A fitted model's guesses for real and hypothetical materials:

ML-r2SCAN predicts that hexagonal Sc6NiBi2 [P-62m, No. 189] has an estimated bandgap energy of 0.00 eV. ML-r2SCAN gives CaY2Ge2 [P4/mbm] an estimated bandgap energy of 0.00 eV. ML-r²SCAN+rVV10 predicts that triclinic Rb8Th8In3GaTe24 [P-1, No. 2] has an estimated bandgap energy of 0.92 eV. ML-r²SCAN+rVV10 predicts that triclinic C20H36Cl2CuN12O8 [P-1, No. 2] has an estimated bandgap energy of 1.72 eV. ML-r2SCAN predicts that orthorhombic Zr2Zn3Ga [Fmmm, No. 69] has an estimated bandgap energy of 0.00 eV. ML-r2SCAN gives tetragonal V2MnIr2CuAl2 [P-4m2, No. 115] an estimated bandgap energy of 0.00 eV. ML-r²SCAN+U predicts that orthorhombic Sr4TaGaO8 [Cmmm, No. 65] has an estimated bandgap energy of 4.24 eV. ML-r2SCAN predicts that monoclinic Sn2BiIn3S8 [C2/m, No. 12] has an estimated bandgap energy of 0.73 eV. ML-r2SCAN gives tetragonal ScVGe [P4/nmm, No. 129] an estimated bandgap energy of 0.00 eV. ML-r2SCAN gives monoclinic Ba4LaYZnCu2 [Pm, No. 6] an estimated bandgap energy of 0.00 eV. ML-r2SCAN gives triclinic Sc7ZrW12O48 [P1, No. 1] an estimated bandgap energy of 0.00 eV. ML-r2SCAN predicts that tetragonal Mg2Pt4Si [P4/mmm, No. 123] has an estimated bandgap energy of 0.00 eV. ML-r2SCAN predicts that tetragonal Y5SnGe2 [I4/mcm, No. 140] has an estimated bandgap energy of 0.00 eV. ML-r2SCAN predicts that Sr10Nb2N9OF7 [P-1] has an estimated bandgap energy of 2.24 eV. ML-r2SCAN predicts that hexagonal Zr3Pd2In3 [P-62m, No. 189] has an estimated bandgap energy of 0.00 eV. ML-r²SCAN+rVV10 predicts that tetragonal SrCa2InN [P4/mmm, No. 123] has an estimated bandgap energy of 0.00 eV. ML-r2SCAN predicts that monoclinic Fe3Co6Sb2PdPb3 [Pm, No. 6] has an estimated bandgap energy of 0.00 eV. ML-r²SCAN+rVV10 predicts that cubic CaPbO2 [Fd-3m, No. 227] has an estimated bandgap energy of 2.20 eV. ML-r²SCAN+rVV10 gives rhombohedral CsKAl2Cl8 [R-3, No. 148] an estimated bandgap energy of 6.29 eV. ML-r2SCAN predicts that tetragonal ZrPt2In7 [I4/mmm, No. 139] has an estimated bandgap energy of 0.00 eV. ML-r2SCAN gives Zr4Ge [I4/m] an estimated bandgap energy of 0.00 eV. ML-r2SCAN predicts that Ba5V3O12Br [P63/m] has an estimated bandgap energy of 4.20 eV. ML-r²SCAN+rVV10 gives rhombohedral Mo3Te5 [R-3m, No. 166] an estimated bandgap energy of 0.00 eV. ML-revTPSS gives Cu11Bi3B3Ir4 [P-3m1] an estimated bandgap energy of 0.00 eV. ML-r2SCAN gives tetragonal VWIr6 [P4/mmm, No. 123] an estimated bandgap energy of 0.00 eV. ML-r2SCAN gives tetragonal La2Ni4IrSn3 [P-4m2, No. 115] an estimated bandgap energy of 0.00 eV. ML-r2SCAN predicts that Cs2CeTeO6 [Fm-3m] has an estimated bandgap energy of 1.89 eV. ML-r2SCAN gives La3O4F [C2/c] an estimated bandgap energy of 4.25 eV. ML-PBEsol predicts that SrAu3V [P4mm] has an estimated bandgap energy of 0.00 eV. ML-r²SCAN+rVV10 predicts that triclinic InPSe3S [P1, No. 1] has an estimated bandgap energy of 1.95 eV. ML-r2SCAN predicts that tetragonal Ta6Nb12IrRh2 [I4/mmm, No. 139] has an estimated bandgap energy of 0.00 eV. ML-r2SCAN gives Mg2Mo2Rh3 [R-3m] an estimated bandgap energy of 0.00 eV.